{"compound": "Sr2ZrTi2O8", "space_group": "C2", "method": "ML-r²SCAN", "predicted lowest direct energy gap with spin–orbit effects [eV]": 3.26}
{"compound": "Rb5LiSb2", "space_group": "P6_3/mmc", "method": "ML-r2SCAN+rVV10", "predicted lowest direct energy gap with spin–orbit effects [eV]": 0.61}
{"compound": "C10H8Br4Cu2Te8", "space_group": "P2_1/c", "method": "ML-HSE", "predicted lowest direct energy gap with spin–orbit effects [eV]": 1.12}
{"compound": "Rb2PdI2Br2", "space_group": "Pmm2", "method": "ML-HSE", "predicted lowest direct energy gap with spin–orbit effects [eV]": 2.06}
{"compound": "C9H12BIO5", "space_group": "P-1", "method": "ML-r2SCAN+rVV10", "predicted lowest direct energy gap with spin–orbit effects [eV]": 3.57}
{"compound": "RbNaPtS2", "space_group": "Imm2", "method": "ML-r2SCAN+rVV10", "predicted lowest direct energy gap with spin–orbit effects [eV]": 1.92}
{"compound": "PbV2O6", "space_group": "P2_1/c", "method": "ML-r²SCAN", "predicted lowest direct energy gap with spin–orbit effects [eV]": 2.03}
{"compound": "YZrF7", "space_group": "P2_1", "method": "ML-HSE", "predicted lowest direct energy gap with spin–orbit effects [eV]": 8.52}
{"compound": "TiBi6Pd9Pt2O24", "space_group": "P-1", "method": "ML-HSE", "predicted lowest direct energy gap with spin–orbit effects [eV]": 1.26}
{"compound": "Zn2(TeO3)F2", "space_group": "Pnma", "method": "ML-HSE", "predicted lowest direct energy gap with spin–orbit effects [eV]": 5.44}
{"compound": "Cs3Hg2Cl2F5", "space_group": "I4/mmm", "method": "ML-r²SCAN", "predicted lowest direct energy gap with spin–orbit effects [eV]": 2.90}
{"compound": "PdF4", "space_group": "P21/c", "method": "ML-HSE", "predicted lowest direct energy gap with spin–orbit effects [eV]": 2.97}
{"compound": "KNaThCl6", "space_group": "P-31c", "method": "ML-HSE", "predicted lowest direct energy gap with spin–orbit effects [eV]": 6.56}
{"compound": "Mg2LaAlO5", "space_group": "I4/mcm", "method": "ML-r²SCAN", "predicted lowest direct energy gap with spin–orbit effects [eV]": 4.13}
{"compound": "GaAlSb2", "space_group": "P-4m2", "method": "ML-HSE", "predicted lowest direct energy gap with spin–orbit effects [eV]": 0.94}
{"compound": "Mg3BeTe4", "space_group": "Pmn21", "method": "ML-r²SCAN", "predicted lowest direct energy gap with spin–orbit effects [eV]": 2.89}